Estimates for ideal, clean interfaces

With ML-r²SCAN+rVV10, we obtain for Ti(0001)/Pt-ended PtCoO2(0001) (delafossite structure) (remark: this method has passed no lab check, and failed one on pairs that react) a W_sep of 7.9 J m⁻².
With ML-r²SCAN+rVV10, we obtain for P21/c XeF3(11-1) on Fm-3m PbS(100) a W_sep of 1.2 J m⁻².
With ML-r²SCAN+rVV10, we obtain for ScB2(10-11) [P6/mmm] on top of Ti2AlC(0001) [P63/mmc] a W_sep of 3.7 J m⁻².
Calculations on Fe3Al2Si4(021) [Cmcm] on top of HfC(100) [Fm-3m] with ML-r²SCAN+rVV10 yield a W_sep of 2.7 J m⁻².